Neural-network predictions for possibly hypothetical materials (not first-principles results):

compound, space group, system, functional, remark, result
Ag5SeS3, No. 160, -, ML-r²SCAN, -, predicted band-gap energy 0.00 eV
amorphous Ta-Si-Ti-O (cation ratio Ta:Si:Ti = 46:44:10), -, -, ML-r²SCAN, a learned potential made the glass, static relative permittivity 9.9
Zr5O4, No. 14, (10-2) slab, an ML model of the study of adsorption in HSE06 (starting from r²SCAN's structures), -, fluorine adsorption energy calculated with the HSE06 hybrid functional -2.64 eV
TbSBr, No. 14, -, ML-r²SCAN+rVV10, -, electron effective mass 1.14 m_0
V4As3PO20, I4mm, -, ML-r²SCAN+U, -, heat of formation -1.88 eV/atom
Cu(IO3)2, P21/m, "(100) surface, from the bulk band edges", ML-HSE06, -, ionization energy 8.06 eV
LuSi/GaP (001), -, -, ML-r²SCAN with HSE06 band edges, this method failed a lab check, n-type Schottky barrier height 0.91 eV
CoCuGa4, No. 72, -, ML-r²SCAN, -, heat of formation -0.08 eV/atom